# Learned estimates of DFT results for real and hypothetical materials (not first-principles results)

When the neutral point defect V$_{\mathrm{Ga}}$ in Ti$_{3}$Ga (Pmmn, No. 59) (Ga-rich chemical potentials) is calculated with ML-r²SCAN, the formation energy is 3.76 eV.
We ran ML-HSE06 on the (001) face of Zn$_{3}$Be$_{2}$O$_{5}$ (Pmmm, No. 47) (from the bulk band edges) and found that its ionization energy is 6.67 eV.
When Mg3CdO4 (Pm-3m) is calculated with ML-r²SCANh, the estimated band gap is 2.64 eV.
When Ag$_{3}$IrH$_{8}$ (R-3m, No. 166) is calculated with ML-HSE06, the estimated band gap is 0.00 eV.
When the Y$_{2}$Si$_{2}$O$_{7}$ (110) (thortveitite type)–Cu (001) interface is calculated with ML-r²SCAN+rVV10 with HSE06 band edges, the electron barrier is 2.38 eV.
We ran ML-HSE06 on Be2AlSbTe2 (Pmmm) and found that its estimated band gap is 1.39 eV.
We ran ML-r²SCAN+U on the (10-14) face of GdCuO$_{3}$ (R-3c, No. 167) and found that its ionization energy is 6.17 eV.
We ran ML-r²SCAN on Tl$_{3}$Hf$_{2}$Zr$_{4}$N$_{4}$ (P-6m2, No. 187) and found that its estimated band gap is 0.00 eV.
When Ac$_{2}$AsH$_{2}$Cl (P-3m1, No. 164) is calculated with ML-r²SCAN, the mean electron effective mass is 0.41 m_e.
We ran ML-r²SCAN on Hf$_{5}$Si$_{3}$ on top of AlN (0001) and found that its interface energy is 2.11 J/m².
When the B-ended Ta$_{2}$B (001) (CuAl2 type)–Ru (0001) interface is calculated with ML-r²SCAN+rVV10 (remark: this method failed a lab check), the work of separation is 5.46 J/m².
We ran ML-r²SCAN+rVV10 with HSE06 band edges on a cubic Ta (110) contact on tetragonal AgGaS$_{2}$ (101) (remark: this method failed a lab check) and found that its electron barrier is 0.64 eV.